Estimated by a model fitted to DFT

ML-predicted DFT-HSE06 gives the complex formed by germanium replacing magnesium and strontium replacing magnesium in B1 MgO a binding energy Eb (positive = bound) for Ge_Mg^+2 + Sr_Mg^0 ⇌ (Ge_Mg-Sr_Mg)^+2 of 0.2 eV.
estimated DFT-HSE06 predicts that the complex formed by manganese replacing aluminum and silicon replacing aluminum in sapphire (Al2O3) has a binding energy Eb (positive = bound) for Mn_Al^-1 + Si_Al^-1 ⇌ (Mn_Al-Si_Al)^-2 of 0.34 eV.
ML-estimated DFT-HSE06 predicts that the complex formed by silver replacing silicon and indium replacing germanium in zinc-blende Si0.5Ge0.5 (space group No. 216) (compositionally ordered alloy) has a binding energy Eb (positive = bound) for Ag_Si^+1 + In_Ge^-1 + h⁺ ⇌ (Ag_Si-In_Ge)^+1 of 0.73 eV.
surrogate DFT-HSE06 predicts that the complex formed by calcium replacing gallium and scandium replacing gallium in wurtzite GaN (space group No. 186) has a binding energy Eb (positive = bound) for Fermi energy at the valence band edge of 0.07 eV.
ML-estimated DFT-HSE06 predicts that the complex formed by calcium replacing beryllium and zirconium replacing beryllium in bromellite (BeO) has a binding energy Eb (positive = bound) for Ca_Be^0 + Zr_Be^+2 ⇌ (Ca_Be-Zr_Be)^+2 of 0.28 eV.
estimated DFT-HSE06 predicts that the complex formed by a substitutional tellurium impurity and hydrogen at an interstitial site in diamond-cubic Ge (space group No. 227) has a binding energy Eb (positive = bound) for Fermi energy at the valence band edge of 0.41 eV.
ML-predicted DFT-HSE06 gives Al on Hf's site next to B on Hf's site in HfZrO4 (space group Pc) (an ordered alloy) a binding energy Eb (positive = bound) for Fermi energy at the conduction band edge of 0.13 eV.
ML-estimated DFT-HSE06 predicts that the complex formed by aluminum replacing copper and strontium replacing copper in cuprite (Cu2O) has a binding energy Eb (positive = bound) for Al_Cu^0 + Sr_Cu^+1 ⇌ (Al_Cu-Sr_Cu)^+1 of 0.34 eV.